Estimated by a model fitted to DFT

| Compound | System | Method | Pair binding energy ((Ca_Zr-W_Zr)^{×} from Ca_Zr′′ + W_Zr^{••}, energy cost of separating the pair) [eV] |
|---|---|---|---|
| monoclinic zirconia | Ca-W pair (Ca_Zr–W_Zr) | ML-DFT-HSE06 | 1.1 |